Estimated by a model fitted to DFT

We ran ML-r2SCAN+rVV10 on P-3m1 TiTe2(0001) on Pnma NiGe(101) and found that its ideal work of separation (W_sep) is 1.1 J/m^2.

We ran ML-r2SCAN+rVV10 on FeCo(110) (Pm-3m) on a Ta2C(01-11) (P-3m1) substrate and found that its ideal work of separation (W_sep) is 4.5 J/m^2.

When Pm-3m LaPd3(100) on Fd-3m Si(110) is calculated with ML-r2SCAN+rVV10 (remark: this method failed a lab check: work of separation), the ideal work of separation (W_sep) is 3.7 J/m^2.

We ran ML-r2SCAN+rVV10 on CrB4(001) (Pnnm) on a TaB2(0001) (P6/mmm) substrate and found that its ideal work of separation (W_sep) is 5.4 J/m^2.

We ran ML-r2SCAN+rVV10 on Fdd2 Y3Ge5(011) on I4/mmm TaNi2(001) and found that its ideal work of separation (W_sep) is 3.4 J/m^2.

We ran ML-r2SCAN+rVV10 on R32 Ni3S2(10-11) on Fm-3m Pb(100) and found that its ideal work of separation (W_sep) is 1 J/m^2.

When HoRh(110) (Pm-3m) on a PdS(110) (P42/m) substrate is calculated with ML-r2SCAN+rVV10 (remark: this method failed a lab check: work of separation), the ideal work of separation (W_sep) is 3 J/m^2.

We ran ML-r2SCAN+rVV10 on NbO(100) (Pm-3m) on a TiSi2(001) (Cmcm) substrate and found that its ideal work of separation (W_sep) is 3.4 J/m^2.

When Li2Se(110) (Fm-3m) on a SrF2(110) (Fm-3m) substrate is calculated with ML-r2SCAN+rVV10, the ideal work of separation (W_sep) is 0.9 J/m^2.

When NbRu(101) (P4/mmm) on a NaCl(100) (Fm-3m) substrate is calculated with ML-r2SCAN+rVV10 (remark: this method failed a lab check: work of separation), the ideal work of separation (W_sep) is 0.4 J/m^2.

When Au(001) on TiAl-ended Ti3AlN(111) (antiperovskite structure) is calculated with ML-r2SCAN+rVV10 (remark: this method has passed no lab check, and failed one on pairs that react), the separation work is 3.8 J/m^2.

When ScSe(100) (Fm-3m) on a Rb2HgO2(101) (I4/mmm) substrate is calculated with ML-r2SCAN+rVV10 (remark: this method failed a lab check: work of separation), the ideal work of separation (W_sep) is 0.8 J/m^2.

We ran ML-r2SCAN+rVV10 on RuAl(100) (Pm-3m) on a Nb3Te(110) (Pm-3n) substrate and found that its ideal work of separation (W_sep) is 6.3 J/m^2.

When LiZn(111) (Fd-3m) on a BaMg2P2(0001) (P-3m1) substrate is calculated with ML-r2SCAN+rVV10 (remark: this method failed a lab check: work of separation), the ideal work of separation (W_sep) is 1.3 J/m^2.

We ran ML-r2SCAN+rVV10 on Pnma Ir2Si(001) on I4/mcm Cr5B3(001) and found that its ideal work of separation (W_sep) is 5.3 J/m^2.

We ran ML-r2SCAN+rVV10 on HoRh(110) (Pm-3m) on a VIr3(110) (Pm-3m) substrate and found that its ideal work of separation (W_sep) is 4.3 J/m^2.

We ran ML-r2SCAN+rVV10 on P6322 Ni3N(11-21) on Pm-3m LaZn(110) and found that its ideal work of separation (W_sep) is 3.3 J/m^2.

We ran ML-r2SCAN+rVV10 on Pm-3n Nb3Sn(110) on Fd-3m HfW2(110) and found that its ideal work of separation (W_sep) is 6.9 J/m^2.

We ran ML-r2SCAN+rVV10 on HfPdSn(100) (F-43m) on a CaHBr(001) (P4/nmm) substrate and found that its ideal work of separation (W_sep) is 0.4 J/m^2.

When Zr3Te(100) (I-4) on a Rb2HgO2(001) (I4/mmm) substrate is calculated with ML-r2SCAN+rVV10 (remark: this method failed a lab check: work of separation), the ideal work of separation (W_sep) is 1.5 J/m^2.

When TmAu(110) (Pm-3m) on a ZrSi2(021) (Cmcm) substrate is calculated with ML-r2SCAN+rVV10, the ideal work of separation (W_sep) is 2.5 J/m^2.

When Mo(100) (Im-3m) on an AgSbF6(100) (Ia-3) substrate is calculated with ML-r2SCAN+rVV10 (remark: this method failed a lab check: work of separation), the ideal work of separation (W_sep) is 2.8 J/m^2.

We ran ML-r2SCAN+rVV10 on BeSiN2(010) (Pna21) on a ZnCN2(110) (I-42d) substrate and found that its ideal work of separation (W_sep) is 1.2 J/m^2.

We ran ML-r2SCAN+rVV10 on BaBr2(001) (Pnma) on a CdS(111)A (F-43m) substrate and found that its ideal work of separation (W_sep) is 0.5 J/m^2.

When RuO2(100) (P42/mnm) on a NiSi(001) (Pnma) substrate is calculated with ML-r2SCAN+rVV10, the ideal work of separation (W_sep) is 2.6 J/m^2.

We ran ML-r2SCAN+rVV10 on ZnCr2O4(100) (Fd-3m) on a BaZnOS(010) (Cmcm) substrate and found that its ideal work of separation (W_sep) is 1.1 J/m^2.

When Bi2Te2S(0001) (R-3m) on a HfO2(010) (Pbca) substrate is calculated with ML-r2SCAN+rVV10, the ideal work of separation (W_sep) is 0.4 J/m^2.

We ran ML-r2SCAN+rVV10 on RuAl(110) (Pm-3m) on a Sr2SnS4(100) (Ama2) substrate (remark: this method failed a lab check: work of separation) and found that its ideal work of separation (W_sep) is 1 J/m^2.

We ran ML-r2SCAN+rVV10 on the In(101)/Sr-terminated SrZrO3(101) interface (remark: this method failed a lab check: a work of adhesion's change between two substrates) and found that its separation work is 0.7 J/m^2.

We ran ML-r2SCAN+rVV10 on ZrW2(110) (Fd-3m) on a Hf5Ge3(10-10) (P63/mcm) substrate and found that its ideal work of separation (W_sep) is 5.9 J/m^2.

When CuAu(101) on CaTiO3(100) (orthorhombic perovskite structure) is calculated with ML-r2SCAN+rVV10 (remark: this method failed a lab check: a work of adhesion's change between two substrates), the separation work is 0.7 J/m^2.

When Mg(10-10) (P63/mmc) on a Ti(10-10) (P63/mmc) substrate is calculated with ML-r2SCAN+rVV10, the ideal work of separation (W_sep) is 2.4 J/m^2.